Approximate values from a learned model for possibly hypothetical materials (not simulated directly).

Co1 Ir1 (101) surface (space group P4/mmm, #123) by ML-r²SCAN -> WF 5.17 eV